Surrogate-model predictions

platinum silicide (011) (Pnma)/rhodium(100) (Fm-3m) interface by surrogate r²SCAN+rVV10 → work of separation 4.2 J/m²
CuAl(001) (C2/m)/lithium bromide (100) (Fm-3m) interface by surrogate r²SCAN+rVV10 (remark: this method failed a lab check: work of separation) → work of separation 0.5 J/m²
indium(001) (I4/mmm)/Zr9S2(001) (I4_1/amd) interface by surrogate r²SCAN+rVV10 → work of separation 2.8 J/m²
film of gallium(010) on silica(001) (α-cristobalite type) by surrogate r²SCAN+rVV10 (remark: this method failed a lab check: a work of adhesion's change between two substrates) → work of separation 1.6 J/m²
Al(001) on PbF2(111) (fluorite structure) by surrogate r²SCAN+rVV10 (remark: this method failed a lab check: a work of adhesion's change between two substrates) → work of separation 0.9 J/m²
titanium monosilicide (110) (Pnma)/Mo3Ge(100) (Pm-3n) interface by surrogate r²SCAN+rVV10 → work of separation 4.4 J/m²
Be(0001) on LaAlO3(10−14) (rhombohedral perovskite structure) by surrogate r²SCAN+rVV10 (remark: this method failed a lab check: a work of adhesion's change between two substrates) → work of separation 1.3 J/m²
nickel disilicide (110) (Fm-3m)/molybdenum dioxide (101) (P4_2/mnm) interface by surrogate r²SCAN+rVV10 → work of separation 1.8 J/m²
Fd-3m YRh2(111) on C2/c Al2Ge2O7(110) by surrogate r²SCAN+rVV10 (remark: this method failed a lab check: work of separation) → work of separation 3 J/m²
AlInAs2(001) (P-4m2) [zincblende (100)]/K3OI(100) (Pm-3m) interface by surrogate r²SCAN+rVV10 → work of separation 1.2 J/m²
zinc sulfide (100) (F-43m)/Si3Ge(112) (P-4m2) [diamond structure (110)] interface by surrogate r²SCAN+rVV10 → work of separation 1.7 J/m²
copper cadmium tin sulfide (001) (I-42m)/Bi2TeO5(100) (Aem2) interface by surrogate r²SCAN+rVV10 → work of separation 0.4 J/m²
dinickel silicide (100) (Pnma)/thallium(10-10) (P6_3/mmc) interface by surrogate r²SCAN+rVV10 → work of separation 2 J/m²
Cu6Sn5(001) (C2/c)/iridium(100) (Fm-3m) interface by surrogate r²SCAN+rVV10 → work of separation 4 J/m²
film of beryllium(0001) on Ta-terminated tantalum nitride (10−12) (tungsten carbide type) by surrogate r²SCAN+rVV10 (remark: this method has passed no lab check, and failed one on pairs that react) → work of separation 3.4 J/m²
film of cobalt(0001) on scheelite-type lead tungstate (001) by surrogate r²SCAN+rVV10 (remark: this method failed a lab check: a work of adhesion's change between two substrates) → work of separation 0.9 J/m²
Pbam PbZrO3(001) on I-42d ZnSnAs2(100) by surrogate r²SCAN+rVV10 → work of separation 1.1 J/m²
Nb2B3(010) (Cmcm)/niobium tetratelluride (110) (P4/mcc) interface by surrogate r²SCAN+rVV10 → work of separation 2.4 J/m²
scandium trialuminide (100) (Pm-3m)/indium monoselenide (0001) (P6_3/mmc) interface by surrogate r²SCAN+rVV10 (remark: this method failed a lab check: work of separation) → work of separation 0.7 J/m²
MgAg(100) (Pm-3m)/Y6WO12(01-12) (R-3) interface by surrogate r²SCAN+rVV10 (remark: this method failed a lab check: work of separation) → work of separation 1 J/m²
Fm-3m MgS(100) on Pnma SrCaGe(100) by surrogate r²SCAN+rVV10 → work of separation 0.5 J/m²
niobium-tin(100) (Pm-3n)/silver(111) (Fm-3m) interface by surrogate r²SCAN+rVV10 → work of separation 2.3 J/m²
Pd3S(001) (Cmcm)/PbTi3O7(001) (P2_1/m) interface by surrogate r²SCAN+rVV10 (remark: this method failed a lab check: work of separation) → work of separation 1.2 J/m²
molybdenum monocarbide (11-20) (P-6m2)/LiGa(111) (Fd-3m) interface by surrogate r²SCAN+rVV10 → work of separation 2.2 J/m²